Machine-learning estimates, not calculations

1. Pm-3m LaPd<sub>3</sub>(100) grown on Fm-3m Pt(100): surrogate r2SCAN+rVV10 separation work 3.97 J m⁻²